README: all listed values are machine-learned estimates of what the stated method would give and should not be cited as calculations or measurements. Some random noise has been added.

The surrogate HSE06 incremental binding energy (separate cluster and interstitial minus the combined complex, all neutral) for an interstitial Ta atom added to a cluster of four In substituted next to a vacancy in Ge (Fd-3m) is 1.8 eV.
If you need the pair dissociation energy (energy needed to split the neutral pair into isolated neutral defects) for a defect pair in Si with Pd substituting for Si next to the Pd interstitial, surrogate HSE06 gives 1.89 eV.
Property: binding energy (drop in energy from two distant neutral defects to one neutral pair); system: In occupying one Ge site and substitutional Mn on the Ge site on neighbouring sites in SiGe (F-43m); surrogate HSE06 value: 0.2 eV.
The defect-defect binding energy for a pair of adjacent defects in SiGe (F-43m) comprising Be substituting for Ge and one Mg atom in place of a host Si atom (remark: all defects neutral), according to surrogate HSE06, is about 0.9 eV.
The table lists the surrogate HSE06 neutral-state binding energy for Bi substituting for Si next to one Ru atom in an interstitial position in SiGe (F-43m) as 0.1 eV.
The binding energy (separated minus paired, all defects neutral) for As on the Si sublattice adjacent to one Cd atom in place of a host Ge atom in SiGe, ordered as zinc blende (the real alloy is random), according to surrogate HSE06, is about 1.54 eV.
The surrogate HSE06 data give the binding energy (energy released when two neutral defects form a neutral pair) for the Pt interstitial and the Bi-on-Ge substitution side by side in germanium as 0.49 eV.
Note on one Zn atom in place of a host Si atom adjacent to one Mo atom in an interstitial position in silicon: neutral binding energy (referenced to the two isolated neutral defects, positive if pairing is favoured) with surrogate HSE06 is about 2.3 eV.
We consider the W-on-Ge substitution adjacent to Se on a host lattice site in Ge (remark: all defects neutral), for which the surrogate HSE06 pairwise binding energy is 1.8 eV.
The table lists the surrogate HSE06 association energy (energy released on pairing, with all species neutral) for Ta substituting for Si adjacent to Ni on the Si sublattice in Si as 1.91 eV.
For a system consisting of interstitial O in the first coordination shell of substitutional Sb on the Si site in SiGe, the surrogate HSE06 binding energy (energy released when two neutral defects form a neutral pair) is about 0.7 eV.
The value we adopt for the surrogate HSE06 pair binding strength (energy by which the neutral pair lies below its separate neutral constituents) of the Ru_Ge substitutional defect in the first coordination shell of interstitial B in Ge is 2.7 eV.
In the surrogate HSE06 description of Ba on the Ge sublattice and Ru at an interstitial site in adjacent positions in the SiGe (F-43m) lattice, the neutral complex binding energy is 2.7 eV.
Evaluating the defect-pair binding energy (all species neutral, positive for attraction) for the 1NN complex of C at an interstitial site with Mn substituting for Ge in SiGe, ordered as zinc blende (the real alloy is random) with surrogate HSE06 gives 2.8 eV.
